A fitted model's guesses for real and hypothetical materials:

compound & functional & remark & Young's modulus [GPa] \\
\hline
amorphous Te$_{61}$Ge$_{27}$Sb$_{12}$ & ML-r2SCAN+rVV10 & a learned potential made the glass & 23.0 \\
amorphous Al75Si16Lu9 oxide & ML-r2SCAN+rVV10 & a learned potential made the glass & 133 \\
amorphous Sn42In35Zn12Ga11 oxide & ML-r2SCAN+rVV10 & a learned potential made the glass & 117 \\
amorphous La$_{2}$O$_{3}$-Nb$_{2}$O$_{5}$ (molar ratio 54:46) & ML-r2SCAN+rVV10 & a learned potential made the glass & 77 \\
amorphous SnO$_{2}$-Al$_{2}$O$_{3}$-In$_{2}$O$_{3}$ (molar ratio 79.5:13.3:7.2) & ML-r2SCAN+rVV10 & a learned potential made the glass & 135 \\
amorphous HfO$_{2}$-ZrO$_{2}$-La$_{2}$O$_{3}$ (molar ratio 59.3:30.8:9.9) & ML-r2SCAN+rVV10 & a learned potential made the glass & 129 \\
amorphous Se$_{42}$Ge$_{30}$S$_{28}$ & ML-r2SCAN+rVV10 & a learned potential made the glass & 14.2 \\
amorphous As$_{41}$Te$_{34}$Ge$_{25}$ & ML-r2SCAN+rVV10 & a learned potential made the glass & 26.7 \\